Machine-learning estimates, not calculations

Calculations on NbB2 (10-11) on hexagonal Co (10-11) with estimated r2SCAN+rVV10 yield a work of separation of 3.88 J/m². Calculations on RbI (110) on GdGaO3 (100) with estimated r2SCAN+rVV10 yield a work of separation of 0.62 J/m².